Surrogate-model predictions

ZnS (space group F-43m), Nb_Zn-V_Zn pair [-2], zinc-blende | surrogate r2SCAN | migration barrier: 1.58 eV
HfO2 (space group P21/c), vanadium migration by the interstitial mechanism, monoclinic, charge +2 | ML-estimated DFT-HSE06 | migration barrier: 2.93 eV
3C-SiC, I(C) diffusing via V(C) [+1] | estimated r2SCAN | migration barrier: 5.82 eV
BAs (space group F-43m), B-site Nb with an adjacent B vacancy [-2], zinc-blende | surrogate HSE06 | migration barrier: 3.61 eV